README: all listed values are machine-learned estimates of what the stated method would give and should not be cited as calculations or measurements. Some random noise has been added.

System: the interface between Bi(0001) and MgB-ended aluminium diboride-type MgB2(10-14) containing 2.9 B atoms per square nanometre (remark: not checked against measurements); functional: estimated r2SCAN; interfacial work of separation: about 0.98 J/m2.
The work of adhesion (energy per area to part the interface into relaxed surfaces, leaving the impurity where the energy is lower) obtained with estimated r2SCAN+rVV10 for an overlayer of Be(0001) on B-ended NbB2(0001) (aluminium diboride structure) with 6.9e14 atoms/cm² of F at the buried interface (remark: this method has passed no lab check, and failed one on pairs that react) is 2.8 J/m2.
The predicted pair stabilization energy (energy saved by combining two neutral defects into a neutral complex) for a complex of Ti substituting for Al and Se on the O sublattice at nearest-neighbour separation in Al2O3 (R-3c), using estimated HSE06, is about 0.00 eV.
Modelling TiN(001) bonded to lithium niobate-type LiTaO3(11-20) with 3.7 C atoms per square nanometre in between (remark: this method failed a lab check: a work of adhesion's change between two substrates) with estimated r2SCAN+rVV10, one finds that the work of separation is 1.5 J/m².
What does estimated HSE06 give for the trapping energy (energy released when the neutral cluster binds one more neutral interstitial) of the defect in Ge (Fd-3m) made by adding one Ru atom in an interstitial position to the Zn3V complex? 2.2 eV.
Property: complex binding energy (sum of the two neutral formation energies minus that of the neutral pair); system: MoS2 (P63/mmc) containing a single Mo vacancy and Ta occupying one Mo site as nearest neighbours; estimated HSE06 value: about 0.28 eV.
We report the estimated r2SCAN minimum segregation energy (interface minus semiconductor interior, at the most favourable site) for a single B interstitial at the Si(111) face beneath a layer of WP2 (remark: an idealized interface) as -4.22 eV.
In the estimated r2SCAN+rVV10 description of TaN(10-10) (tungsten carbide structure) coated with Ag(001), with N impurities at 6.5e14 cm⁻² at the boundary (remark: this method has passed no lab check, and failed one on pairs that react), the work of separation is 1.80 J/m2.
Next is substitutional Ge at the WB (relaxed from COD 9008954)/Si(001) interface (remark: an idealized interface), where estimated r2SCAN puts the best-site segregation energy (interface minus semiconductor interior) at -0.05 eV.
Entry for the first-neighbour pair formed by a single Re atom replacing Ge and one Ru atom in place of a host Ge atom in Ge: estimated HSE06 neutral complex binding energy = about 1.10 eV.
Applied to germanium with interstitial Co sitting right next to one Cr atom in an interstitial position, estimated HSE06 gives the pair binding strength (energy by which the neutral pair lies below its separate neutral constituents) as 0.95 eV.
For Pt at a site normally held by Sn paired with one Fe atom in an interstitial position at nearest-neighbour distance in SnO2, the pair stabilization energy (energy saved by combining two neutral defects into a neutral complex) at the estimated HSE06 level of theory is 2.20 eV.
Within estimated HSE06, the complex binding energy (sum of the two neutral formation energies minus that of the neutral pair) for the Ti-on-Sn substitution adjacent to substitutional Sr on the Sn site in SnO comes to 0.45 eV.
In the estimated r2SCAN description of Mn at an interstitial site at the interface between LaSi2 and SiGe(001) (remark: an idealized interface), the segregation energy (final minus initial energy as the dopant leaves the semiconductor interior for the best interface site) is -1.6 eV.
For a vacancy whose nearest neighbours include two Sn and two Ge in silicon (remark: all defects neutral), the estimated HSE06 total binding energy is about 2.78 eV.
Estimated HSE06 trap binding energy (last interstitial only, all species neutral, positive if trapped) for the defect in silicon made by adding one Cl atom in an interstitial position to a vacant site bordered by one Zn in substitutional positions: 4.28 eV.
Turning to a substitutional Zn atom placed at the Ti3Rh5-on-Si(110) interface (remark: an idealized interface), the estimated r2SCAN segregation energy (final minus initial energy as the dopant leaves the semiconductor interior for the best interface site) amounts to -1.8 eV.
